Estimates from a network trained on simulations for real and hypothetical materials (not simulated directly).

At the ML-r²SCAN+rVV10 level, ordered K₀.₅Na₀.₅SbSe₂ in P2₁ (remark: without LO-TO splitting) shows an ω_max(Γ) of 239 cm^-1.
According to ML-DFT (r2SCAN), CaNiAu2F10 in P-6 has a lattice contribution to the thermal conductivity at 300 K (directional average, single isotope per element, r2SCAN + BTE) of 1.5 W/mK.
At the ML-DFT (r2SCAN) level, MgSnAs₂ in I4̄2d shows a bulk modulus B_0 of 53 GPa.
At the ML-DFT (r2SCAN) level, the YAl₃Ga₂ (213̄1) surface in P6/mmm shows a surface energy per unit area of 0.8 J/m².
At the ML-r²SCAN on a learned potential's paths level, Ge vacancy migration in ZnGeWO₆ in P312 (ion charge: 2, path: the easiest) shows a migration energy ΔE_m of 2.1 eV.
According to ML-DFT (r2SCAN), amorphous In60W15Al13Te12 oxide (remark: a learned potential made the glass) has a static k value of 16.
At the ML-r²SCAN+rVV10 with HSE06 band edges level, Pb(111) deposited on spinel-type ZnGa₂O₄(001) shows an E_c − E_F at the interface of 0.7 eV.
According to ML-r²SCAN+rVV10, fcc Cu(111) on cubic VH₂(110), coincidence cell 2 (remark: this method failed a lab check) has an ideal work of separation of 2.5 J/m².